# Properties predicted by machine learning for materials that may not exist

Calculations on ZrAg2Zn (space group I-4m2) with ML-r²SCAN yield an interband ε2 (2 eV) of 14.

Calculations on Ti₆Mn₃V₄Cr₃ (space group Immm, orthorhombic) with ML-r²SCAN yield an interband ε2 (2 eV) of 25.

Calculations on MgPd₄Cu (space group Cmmm, orthorhombic) with ML-r²SCAN yield an interband ε2 (2 eV) of 16.

Calculations on SrIr₂Ga₃ (space group Cmcm, orthorhombic) with ML-r²SCAN yield an interband ε2 (2 eV) of 11.

Calculations on Zr₆MnAl₂ (space group P6̄2m, hexagonal) with ML-r²SCAN yield an interband ε2 (2 eV) of 19.

With ML-r²SCAN, we obtain for SrLiMgBi₂O₆ (space group P2₁, monoclinic) an interband ε2 (2 eV) of 0.9.

With ML-r²SCAN, we obtain for Sc4Rh2IrSi (space group R-3m) an interband ε2 (2 eV) of 10.

Calculations on Hf₃Nb₂SbPdS₁₄ (space group P3̄m1, trigonal) with ML-r²SCAN+rVV10 yield an interband ε2 (2 eV) of 7.

Calculations on Cu2Ni2RuRh3 (space group Pmmm) with ML-r²SCAN yield an interband ε2 (2 eV) of 30.

With ML-r²SCAN+rVV10, we obtain for Ba₄IrCuSn₂ (space group C2, monoclinic) an interband ε2 (2 eV) of 13.

With ML-r²SCAN, we obtain for Ba₃Au₂Sn₄ (space group C2/m, monoclinic) an interband ε2 (2 eV) of 13.

Calculations on HfMn₂Nb₂Zn₄Ag (space group R3m, rhombohedral) with ML-r²SCAN yield an interband ε2 (2 eV) of 22.

Calculations on As₂MnLi (space group P4/mmm, tetragonal) with ML-r²SCAN yield an interband ε2 (2 eV) of 12.

Calculations on ZrNiRhIn (space group I-4m2) with ML-r²SCAN yield an interband ε2 (2 eV) of 24.

Calculations on La₂NiFeSn₄ (space group Amm2, orthorhombic) with ML-r²SCAN yield an interband ε2 (2 eV) of 17.

Calculations on CuZn₂MnO₄ (space group I4̄2m, tetragonal) with ML-r²SCAN yield an interband ε2 (2 eV) of 0.7.